Mg on Ga's site in Zn3GaAlSe6 [R3] (in the growth that favours it most) was studied in ML-r²SCAN with HSE06 band edges (remark: further charges may be stable), where its midgap formation energy equals 0.2 eV.

Within ML-r2SCAN, AuPdBi [P4/nmm, #129] is found to have an unscreened plasma frequency of 5.8 eV.

Within ML-r²SCAN+U and HSE06, Ca₂CrGeO₆ [I4/m, #87] is found to have an optical dielectric constant of 4.9.

CdCaS₂ [Pmn2₁, #31] was studied in ML-r²SCAN, averaged at 300 K, over all directions, where its avg. mh* equals 1.1 m0.

YSc₄Co₂Pt₇ [Fmmm, #69] was studied in ML-r2SCAN, where its bulk elastic modulus equals 155 GPa.

Ca₈PbWN₈ [Pmn2₁, #31] was studied in ML-r2SCAN, where its hole effective mass equals 4 m0.

Within ML-r2SCAN, Sb₃Al on a silica substrate (remark: a learned potential made the glass; this method failed a lab check) is found to have an effective metal work function of 4.1 eV.

Sr2(SeO4)F2 [C2/c] was studied in ML-HSE06, where its predicted E_gap equals 6.1 eV.

Within ML-r2SCAN, HfPo₇O₁₆ [C2/c, #15] is found to have a bulk elastic modulus of 77 GPa.

Ti₂Fe₃As₂ [C2/m, #12] was studied in ML-r2SCAN, where its bulk elastic modulus equals 126 GPa.

Within ML-r²SCAN+rVV10, Ba₃As₂S₇ [C2/c, #15] is found to have a hole effective mass of 4 m0.

Within ML-PBEsol, the (111) surface of HfZr2Au [P42/n] is found to have a work function Φ of 3.7 eV.